Surrogate-model predictions for known or invented materials (not first-principles results)

We ran ML-r²SCAN on V2CoLa3 [Pmm2] and found that its log moment slope with log volume is 2.05.

We ran ML-r²SCAN on Ta6PtSb [Pm-3] and found that its reflectance (450 nm) is 57.2 %.

When Au8ZnCu2 [C2/m] is calculated with ML-r²SCAN, the reflectance (633 nm) is 81.8 %.

We ran ML-r²SCAN on Mg3Rh4La [Pm] and found that its mean sound speed is 2.59 km/s.

We ran ML-r²SCAN on SnNb3Re6 [P63/mcm] and found that its interband ε2 (5 eV) is 16.0.

When BaLa4Al4TiO15 [C2/c] is calculated with ML-r2SCAN+U shifted to the HSE06 gap, the direct absorption at 589 nm is 0.0 per μm.

We ran ML-r²SCAN on calcium orthovanadate [R-3m] (at 300 K) and found that its median free path (heat carriers) is 1.30 nm.

We ran ML-r²SCAN on Ca2ZnIn2 [C2/m] and found that its elastic constant (C66) is 27.7 GPa.